crystal, symmetry, system, functional, remark, result
Sr3(AlO3)P, No. 194, 300 K, ML-r2SCAN, -, isotopically pure lattice thermal conductivity 3.6 W/(m K)
Ti4CrGe3, No. 162, -, ML-r2SCAN, -, bulk modulus 129 GPa
bixbyite-structured Sc2O3(110) with an Al(001) overlayer, -, -, ML-r2SCAN+rVV10, this method failed a lab check, work of separation 1.10 J/m²
VH2(111) (Fm-3m)/Ag2ZnSiS4(010) (Pc) interface, -, -, ML-r2SCAN+rVV10 with HSE06 band edges, this method failed a lab check, electron barrier 1.29 eV